Mg7Th2O11 (P4/nmm, no. 129) was studied in ML-r²SCAN+U (remark: without LO-TO splitting), where its maximum zone-center phonon frequency (no LO-TO splitting) equals 717 cm-1.

Within ML-DFT-r2SCAN, LaMn2Ga3Ni3Au5 (P3m1, no. 156) (remark: without LO-TO splitting) is found to have a maximum zone-center phonon frequency (no LO-TO splitting) of 237 cm-1.